Machine-learning estimates, not calculations

Within surrogate HSE06, a Cu_i interstitial beside niobium in place of one silicon atom in diamond cubic Si (Fd-3m) (remark: shallow levels aren't counted) is found to have a ε(+1/0) measured down from the conduction band edge of 0.43 eV.
Within ML-estimated HSE06, W substituting for Zr immediately neighbouring La substituting for Zr in monoclinic ZrO2 (remark: shallow levels aren't counted) is found to have a CBM-referenced depth of ε(+1/0) of 2.04 eV.
The Br_O-Li_i complex in monoclinic HfO2 (P21/c) was studied in ML-estimated HSE06 (remark: shallow levels aren't counted), where its charge transition level (0/-2) below the conduction band minimum equals 0.14 eV.